Surrogate-model predictions

formula; system; theory; fixed-charge binding energy for C_O(+4) + W_Hf(+2) → C_O–W_Hf(+6) [eV]
monoclinic HfO2; tungsten replacing a hafnium atom beside carbon replacing an oxygen atom; estimated HSE06; -0.85